tetragonal Sn2ZnBeAs4 (I-4, no. 82), boron on the tin site (BSn) / ML-HSE06 (remark: further charges may be stable) / acceptor ionization energy (0/-): 0.01 eV
orthorhombic SnZnCaS4 (Fdd2, no. 43), calcium-on-tin antisite defect (CaSn) / ML-HSE06 (remark: further charges may be stable) / acceptor ionization energy (0/-): 1.09 eV
monoclinic In2K2O4 (P21/c, no. 14), nitrogen on the oxygen site (NO) / ML-r²SCAN with HSE06 band edges (remark: further charges may be stable) / acceptor ionization energy (0/-): 2.18 eV
monoclinic Ga2BaSi2O8 (C2/c, no. 15), silver on the silicon site (AgSi) / ML-r²SCAN with HSE06 band edges (remark: further charges may be stable) / acceptor ionization energy (0/-): 2.52 eV
Cu2O (Pn-3m), N on O's site / ML-HSE06 (remark: further charges may be stable) / acceptor ionization energy (0/-): 0.53 eV
orthorhombic HfLa2Te4Se (Pnma, no. 62), nitrogen on the tellurium site (NTe) / ML-HSE06 (remark: further charges may be stable) / acceptor ionization energy (0/-): 0.01 eV
monoclinic RuPS (P21/c, no. 14), nitrogen on the sulfur site (NS) / ML-HSE06 (remark: further charges may be stable) / acceptor ionization energy (0/-): 0.48 eV
triclinic Y2SrSi2O7F2 (P-1, no. 2), fluorine vacancy (VF) / ML-r²SCAN with HSE06 band edges (remark: further charges may be stable) / acceptor ionization energy (0/-): 6.19 eV
rhombohedral ScSiSe3 (R-3, no. 148), magnesium on the selenium site (MgSe) / ML-r²SCAN+rVV10 with HSE06 band edges (remark: further charges may be stable) / acceptor ionization energy (0/-): 1.82 eV
cubic ZnMg3Te4 (P-43m, no. 215), zinc-on-tellurium antisite defect (ZnTe) / ML-DD-RSH-CAM (remark: further charges may be stable) / acceptor ionization energy (0/-): 2.76 eV
triclinic Ta2MgO6 (P-1, no. 2), tantalum self-interstitial (Ta_{i}) / ML-HSE06 (remark: further charges may be stable) / acceptor ionization energy (0/-): 4.82 eV
monoclinic BiAsS4 (P21/c, no. 14), chlorine on the sulfur site (ClS) / ML-r²SCAN with HSE06 band edges (remark: further charges may be stable) / acceptor ionization energy (0/-): 1.52 eV
tetragonal Hf2Y2O5Se2 (I4/mmm, no. 139), magnesium on the yttrium site (MgY) / ML-r²SCAN with HSE06 band edges (remark: further charges may be stable) / acceptor ionization energy (0/-): 0.16 eV
hexagonal InP (P63mc, no. 186), magnesium on the indium site (MgIn) / ML-r²SCAN+rVV10 with HSE06 band edges (remark: further charges may be stable) / acceptor ionization energy (0/-): 0.05 eV
monoclinic AgNaKF6 (C2, no. 5), gadolinium on the sodium site (GdNa) / ML-HSE06 (remark: further charges may be stable; 4f levels left out) / acceptor ionization energy (0/-): 2.85 eV
GeAsSe (C2/m), Cl on Se's site / ML-HSE06 (remark: further charges may be stable) / acceptor ionization energy (0/-): 0.78 eV